Estimated by a model fitted to DFT

Within surrogate r2SCAN+rVV10, ZrSi2 (001) with an Ag (001) overlayer (remark: this method has passed no lab check, and failed one on pairs that react) is found to have a work of separation of 2.1 J/m². Within surrogate r2SCAN+rVV10, C40 TaGe2 (0001) on top of fcc Au (111) is found to have a work of separation of 2.5 J/m². Within surrogate r2SCAN+rVV10, cubic NiAl (111) on top of orthorhombic Co2Si (101) is found to have a work of separation of 4.3 J/m². tetragonal WO3 (001) on top of M-LiTa3O8 (110) was studied in surrogate r2SCAN+rVV10, where its work of separation equals 0.1 J/m². P63/mmc Lu(10-11) on P63/mmc AlTi4N3(0001) was studied in surrogate r2SCAN+rVV10, where its work of separation equals 3.4 J/m². orthorhombic Cu2GeTe3 (121) on top of cubic LaRu2 (111) was studied in surrogate r2SCAN+rVV10, where its work of separation equals 2.5 J/m². Within surrogate r2SCAN+rVV10, cubic HoTe (100) on top of tetragonal CdSiAs2 (101) (remark: this method failed a lab check: work of separation) is found to have a work of separation of 0.7 J/m². orthorhombic NiSi (011) on top of tetragonal Co2B (101) was studied in surrogate r2SCAN+rVV10, where its work of separation equals 4.7 J/m². Within surrogate r2SCAN+rVV10, bcc Nb (110) on top of fluorite-type PtIn2 (111) is found to have a work of separation of 2.5 J/m². orthorhombic SrHfO3 (001) on top of cubic GaAs (100) was studied in surrogate r2SCAN+rVV10, where its work of separation equals 1 J/m². Within surrogate r2SCAN+rVV10, P6/mmm AlB2(10-11) on Pm-3m CsBr(110) (remark: this method failed a lab check: work of separation) is found to have a work of separation of 0.4 J/m². Immm V3B4(110) on P63/mmc MnSb(10-10) was studied in surrogate r2SCAN+rVV10, where its work of separation equals 2.5 J/m². cubic YH2 (110) on top of tetragonal CoSn2 (101) was studied in surrogate r2SCAN+rVV10, where its work of separation equals 1.5 J/m². cubic InAs (110) on top of tetragonal AgInSe2 (110) was studied in surrogate r2SCAN+rVV10, where its work of separation equals 1.1 J/m². Within surrogate r2SCAN+rVV10, tetragonal NbAs (103) on top of cubic Ba3SnO (111) is found to have a work of separation of 1.7 J/m². Within surrogate r2SCAN+rVV10, Mo2N (001) with a V (110) overlayer (remark: this method has passed no lab check, and failed one on pairs that react) is found to have a work of separation of 5 J/m². cubic LuRh2 (110) on top of rhombohedral NaInS2 (10-14) was studied in surrogate r2SCAN+rVV10 (remark: this method failed a lab check: work of separation), where its work of separation equals 1.7 J/m². Within surrogate r2SCAN+rVV10, Im-3m W(100) on Pm-3m ErMg(111) is found to have a work of separation of 3.6 J/m². RhSi (110) with a Rh (111) overlayer was studied in surrogate r2SCAN+rVV10 (remark: this method has passed no lab check, and failed one on pairs that react), where its work of separation equals 4 J/m². Within surrogate r2SCAN+rVV10, NaCl-type TbTe (100) on top of bcc Nb (100) is found to have a work of separation of 1.9 J/m². hexagonal Mg (0001) on top of tetragonal AcOCl (001) was studied in surrogate r2SCAN+rVV10 (remark: this method failed a lab check: work of separation), where its work of separation equals 0.2 J/m². Fddd TiGe2(111) on P63/mmc Ti2AlC(0001) was studied in surrogate r2SCAN+rVV10, where its work of separation equals 3.8 J/m². Within surrogate r2SCAN+rVV10, fcc Rh (110) on top of cubic Nb3Pt (110) is found to have a work of separation of 6.5 J/m². Within surrogate r2SCAN+rVV10, monoclinic Pt6Si5 (001) on top of trigonal CaI2 (0001) (remark: this method failed a lab check: work of separation) is found to have a work of separation of 0.3 J/m².